Approximate values: calculated results with some random noise added.

Modelling the aluminum-aluminum pair (Al_Zn–Al_Zn) in sphalerite ZnTe with approximate hybrid DFT (HSE06), one finds that the binding energy for E_F at midgap (energy released on pairing) is about -0.2 eV.
Property: barrier to migration along the (0 0 1) plane; system: Br migration by the interstitial mechanism in GaN (P63mc, wurtzite, charge +1) (remark: In r2SCAN a form with the displaced host atom further from the guest, or the host further rearranged, lies up to 0.2 eV below the lowest compact form); approximate DFT (r2SCAN) value: 1.10 eV.
Evaluating the free energy change per solute atom on segregation from the bulk to grain boundaries for Hf solute in Cu at 600 K with approximate DFT (r2SCAN) gives about -1.00 eV.
When a Σ5(210) grain boundary in Cu with S in hole 1 and S for its roomy atom is treated with approximate HSE06 (Ansatz, on a learned potential's structure, coarse mesh), the segregation energy per point defect is about -1.50 eV.
Checked the approximate r2SCAN (VASP, unrelaxed, k points: 2, spin orbit: False) bulk-to-site segregation energy for the In dopant occupying Si site 1 in layer 2 of an amorphous Ti0.33(Si,Ge)0.67 contact to Si0.5Ge0.5 (1 Ge and 3 Si nearest neighbors, sample 4) and got about -0.93 eV.
Result for the lithium-fluorine pair (Li_Ga–F_O) in β-Ga2O3 (C2/m), approximate hybrid DFT (HSE06) level, transition level ε(+/0) measured down from the CBM: 3.16 eV.
For the CBM of the second layer relative to the first layer of the Al0.1875Ga0.8125As–In0.375Ga0.625P heterointerface on a (001) GaAs substrate, approximate HSE06 + spin-orbit coupling yields 0.1 eV.
With approximate r2SCAN+rVV10 with HSE06 band edges, the VBM of the film relative to the substrate for the P-AuBr(001)/zinc-blende AlSb(110) interface is about -1.25 eV.
System: the Si0.75Ge0.25/Si(110) heterostructure with an interfacial Ge or Si atom replaced by Al (1.19×10¹⁴ cm⁻²) (remark: the alloy is an ordered stand-in); functional: approximate hybrid DFT (HSE06); solute segregation energy ΔE_seg referenced to a bulk-like site in Si: -0.18 eV.
The barrier to migration along the (0 0 1) plane that approximate DFT (r2SCAN) assigns to Si migration by the vacancy mechanism in Ti (P63/mmc, hcp, on Ti's site, paired with a vacancy of Ti) is 1.32 eV.
In this work, the formation energy ΔE_f per vacancy for diffusion of titanium-site tantalum via titanium vacancies in hcp Ti (P6_3/mmc) at the approximate DFT (r2SCAN) level is 2.26 eV.
With exchange and correlation described by approximate DFT (r2SCAN), the migration barrier E_m in the [0 0 1] direction for Ar_i diffusion in zircon-type ZrSiO4 (I4_1/amd, neutral) (remark: In r2SCAN a form with the displaced host atom further from the guest, or the host further rearranged, lies up to 0.2 eV below the lowest compact form) is 0.1 eV.
Evaluating the change in the band offsets of Al0.25Ga0.75N relative to GaN for As replacing N at the interface between Al0.25Ga0.75N and the GaN(0001) substrate (2.85×10¹⁴ cm⁻²) with approximate DFT (r2SCAN) gives about -0.20 eV.
Here the activation energy for diffusion for Mg migration by the vacancy mechanism in Ta (Im-3m, bcc, on Ta's site, paired with a vacancy of Ta) is given by approximate DFT (r2SCAN) as about 3.79 eV.
Property: activation energy for diffusion; system: diffusion of gold-site molybdenum via gold vacancies in fcc Au (Fm-3m); approximate DFT (r2SCAN) value: about 1.34 eV.
The value we adopt for the approximate DFT (r2SCAN) dopant energy at the interface relative to that in bulk Si0.5Ge0.5 of an interstitial oxygen impurity at the film-substrate interface of Si0.5Ge0.5 on Si(111) (0.65×10¹⁴ cm⁻²) (remark: the alloy is an ordered stand-in) is 0.07 eV.
Going by approximate DFT (r2SCAN), the dopant energy at the interface relative to that in bulk Al0.25Ga0.75N for Ge in place of Al or Ga at the interface of Al0.25Ga0.75N on GaN(0001) (0.95×10¹⁴ per cm²) should be about -0.15 eV.
The approximate hybrid DFT (HSE06) metastable transition level ε(0/-) measured down from the CBM for a vacancy of O next to interstitial H in HfSiO4 (I41/amd) is 1.49 eV.
